Machine-learning estimates, not calculations

When the Cr interstitial and a vacancy left by a missing Hf atom side by side in ferroelectric orthorhombic HfO2 is calculated with surrogate HSE06 (remark: shallow levels aren't counted), the thermodynamic -5/-6 level above the valence band is 6.06 eV. We ran ML-predicted HSE06 on one F atom in an interstitial position and one S atom in place of a host Si atom on neighbouring sites in SiGe, ordered as zinc blende (the real alloy is random) (remark: shallow levels aren't counted) and found that its +1/0 ionization level above the VBM is 0.82 eV.